crystal  method  remark  formation energy E_f [eV/atom]
amorphous Ni54Si46 oxynitride with 62% N  ML-r²SCAN+rVV10  a learned potential made the glass  -1.24